Estimates, from a fitted model

# ML-estimated elastic constant C12 [GPa]; ML-estimated bulk modulus [GPa]
Al0.01AsGa0.99O4 is 21, 38.3
Li2FeP2O7 is 48, 65
tantalum silicide (Ta3Si) is 140, 210
lanthanum erbium cadmium sulfide (LaEr3Cd3S9) is 47, 65
Mg0.94Nb2Pb3Cu0.06O9 is 75, 100
SrCa4Nb6Pb3O23 is 70, 102
Ca3Ni5O8 is 90, 137
Hf0.99Zr0.01C0.982 is 100, 243
SbF5 is 6.3, 14.2
intermetallic Hf0.9Ho0.1 is 62, 96
AuBrO is 38, 38.5
vanadium indium boride (V5InB2) (space group I4/mcm, no. 140) is 100, 183
lead tin iodide (Pb0.5Sn0.5I2) is 12, 17.2
intermetallic Hf0.76Ti0.24Fe2 is 100, 176
Zn5Si2S9 is 41, 60
Tb0.9Gd0.1 is 25, 40.5
intermetallic Fe0.8Mn0.2 is 110, 140
Mn6Si7B4S26 is 30, 46.6
F2 (space group P6_3/mmc, no. 194) is 3.6, 3.87
rubidium cobalt fluoride (Rb3CoF6) is 24, 37.1
Co3Ge is 140, 192
Fe2CO4 is 100, 120
intermetallic V0.8Cr0.2 is 130, 168
cesium sodium chloride (CsNaCl2) (space group Fm-3m, no. 225) is 10, 19.1
K0.9Na0.1F is 15, 32.7
nickel strontium sulfide (NiSrS2) is 35, 52
intermetallic TiNi2 is 140, 184
BO is 60, 43.1
S0.95Te0.05 is 6.3, 10.3
copper nickel oxide (Cu1.88Ni0.12O) is 110, 116
cerium nitride (Ce2N3) is 80, 136
sodium gallium iodide (NaGa3I10) is 5.3, 11.1